Values estimated by a neural network for real and hypothetical materials (not calculations)

When the (102) facet of beryllium fluoride (BeF2) (I4/mcm) is calculated with ML-r2SCAN+rVV10, the valence band maximum below the vacuum level is 9.86 eV. We ran ML-r²SCAN on the (10-12) surface of SrBe3O4 (P-62c) and found that its valence band maximum below the vacuum level is 4.82 eV. We ran ML-r2SCAN+rVV10 on the (011) surface of CuCoPtS4 (Imma) and found that its valence band maximum below the vacuum level is 5.16 eV. When RbInO2(110) surface (I-42d) is calculated with ML-r2SCAN+rVV10, the valence band maximum below the vacuum level is 4.31 eV.